| Compound | Theory | Interface dipole [eV] |
|---|---|---|
| R-3 BaSnF6(01-12) on P63/mmc SrIn2P2(0001) | ML-r2SCAN+rVV10 | 0.12 |